Machine-learning estimates, not calculations

estimated r2SCAN+rVV10 gives Pnma CaSnO3(001) on Fm-3m Na2O(110) a separation work of 1.59 J m⁻².
estimated r2SCAN+rVV10 gives the orthorhombic YSi(010)/hexagonal YCu$_{5}$(0001) interface a separation work of 2.49 J m⁻².
estimated r2SCAN+rVV10 predicts that the SnSe(100) (Pnma)/tetragonal MnO$_{2}$(100) interface has a separation work of 0.72 J m⁻².
estimated r2SCAN+rVV10 gives Fm-3m ScSb(100) on Fm-3m Ir2P(100) a separation work of 3.28 J m⁻².
estimated r2SCAN+rVV10 gives the hexagonal MnTe(10-12)/orthorhombic RuGa$_{2}$(010) interface a separation work of 1.47 J m⁻².
estimated r2SCAN+rVV10 gives the cubic NiAl(111)/cubic GaP(111)A interface (remark: this method failed a lab check: work of separation) a separation work of 3.11 J m⁻².
estimated r2SCAN+rVV10 gives a tetragonal NbP(101)/cubic Tl2PtCl6(111) stack (remark: this method failed a lab check: work of separation) a separation work of 1.47 J m⁻².
estimated r2SCAN+rVV10 predicts that the tetragonal CaWO$_{4}$(001)/orthorhombic LiC(101) interface has a separation work of 0.57 J m⁻².
estimated r2SCAN+rVV10 gives the tetragonal Cu$_{2}$CdGeTe$_{4}$(001)/cubic LiAlGe(110) interface a separation work of 0.8 J m⁻².
estimated r2SCAN+rVV10 predicts that the monoclinic Co$_{2}$Al$_{9}$(101)/orthorhombic MgB$_{7}$(001) interface (remark: this method failed a lab check: work of separation) has a separation work of 3.09 J m⁻².
estimated r2SCAN+rVV10 gives the orthorhombic Ru$_{5}$Si$_{3}$(010)/tetragonal NbGa$_{3}$(001) interface a separation work of 3.78 J m⁻².
estimated r2SCAN+rVV10 gives the orthorhombic Si$_{2}$N$_{2}$O(110)/orthorhombic RuAs$_{2}$(010) interface a separation work of 1.13 J m⁻².